Approximate values from a learned model for possibly hypothetical materials:

Calculations on Co8Sn (space group I4/mmm) with ML-r2SCAN (remark: without LO-TO splitting) yield a top zone-centre optical mode of 271 1/cm.